ML-DFT (r2SCAN) predicts that Na18Sr6Zn5Cu4Ni3Ir2 in P-42m has an estimated band gap in the presence of spin-orbit coupling of 0.01 eV.
ML-hybrid DFT (HSE06) predicts that H$_{26}$C$_{22}$N$_2$Cl$_4$O$_3$ in P$\bar{1}$ has an estimated band gap in the presence of spin-orbit coupling of 3.90 eV.
ML-hybrid DFT (HSE06) predicts that LaAuO (lanthanum gold oxide) in R$\bar{3}$m has an estimated band gap in the presence of spin-orbit coupling of 0.90 eV.
ML-hybrid DFT (HSE06) gives Tb(SeH)$_2$Br in P2$_1$/m (remark: 4f levels left out) an estimated band gap in the presence of spin-orbit coupling of 2.62 eV.
ML-r2SCAN+rVV10 gives Ag$_2$PTeSe$_4$ in P1 an estimated band gap in the presence of spin-orbit coupling of 0.28 eV.
ML-DFT (r2SCAN) gives Ti$_6$PtGe$_2$ (titanium platinum germanide) in P$\bar{6}$2m an estimated band gap in the presence of spin-orbit coupling of 0.00 eV.
ML-hybrid DFT (HSE06) predicts that Cs$_2$Ac$_2$Sb$_3$NbO$_{14}$ in P31m has an estimated band gap in the presence of spin-orbit coupling of 4.02 eV.
ML-r2SCAN+rVV10 predicts that Mg$_3$In$_2$N$_4$ (magnesium indium nitride) in Pnnm has an estimated band gap in the presence of spin-orbit coupling of 0.95 eV.